Machine-learning estimates, not calculations

Compound	System	Method	Binding energy (positive if they attract) (F_O(+1) + Si_O(-2) → F_O–Si_O(-1)) [eV]
monoclinic HfO2	Si_O–F_O center	surrogate HSE	0.85